Calculated results with some random noise added

cuprite Cu$_2$O, migration of the Ge interstitial, doubly positive by approximate r²SCAN → migration barrier (in all three dimensions) 0.39 eV
zinc-blende BN, B-vacancy-assisted migration of B-site Y, triply negative by approximate HSE → migration barrier (in all three dimensions) 4.85 eV
TiO2 [P42/mnm], Ar migration by the interstitial mechanism, rutile, charge 0 by approximate r²SCAN (remark: In r2SCAN a form with the displaced host atom further from the guest, or the host further rearranged, lies up to 0.3 eV below the lowest compact form) → migration barrier (along [0 0 1]) 0.74 eV
wurtzite ZnO, migration of the Sn interstitial, net charge +4 by approximate r²SCAN (remark: r2SCAN's barrier changed by +0.32 eV from the smaller supercell to the larger, so it may not be converged in the cell's size; In r2SCAN another form that isn't compact lies up to 0.3 eV below the one that the barrier counts from) → migration barrier (within the (0 0 1) plane) 1.15 eV
rock-salt MgO, migration of the Zn interstitial, net charge 0 by approximate r²SCAN → migration barrier (in all three dimensions) 1.15 eV
wurtzite GaN, Ga-vacancy-assisted migration of Ga-site Hf, doubly negative by approximate r²SCAN → migration barrier (within the (0 0 1) plane) 2.17 eV
Si2N2O [Cmc21], Cu migration by the interstitial mechanism, orthorhombic, charge 0, unpaired electrons: 1 by approximate r²SCAN → migration barrier (along [0 0 1]) 0.18 eV
fcc Ir, Ir-vacancy-assisted migration of Ir-site Si by approximate r²SCAN → migration barrier (in all three dimensions) 1.49 eV
WC-type TaN, Ta-vacancy-assisted migration of Ta-site Al by approximate r²SCAN (remark: 2 of the search's elastic bands or relaxations gave no result, which could hide a lower path) → migration barrier (within the (0 0 1) plane) 3.28 eV
4H-SiC, Si-vacancy-assisted migration of Si-site B, doubly negative, unpaired electrons: 3 by approximate r²SCAN → migration barrier (within the (0 0 1) plane) 3.74 eV
diamond-cubic Ge, Ge-vacancy-assisted migration of Ge-site N, doubly negative, unpaired electrons: 1 by approximate r²SCAN (remark: The search reached its limit of time before it had tried every likely hop, so a lower path is likelier than usual; r2SCAN's barrier changed by +0.30 eV from the smaller supercell to the larger, so it may not be converged in the cell's size; At the lowest form or the saddle a carrier is only weakly bound, and spreads over much of the supercell) → migration barrier (in all three dimensions) 2.54 eV
fcc Rh, migration of the N interstitial by approximate r²SCAN → migration barrier (in all three dimensions) 1.4 eV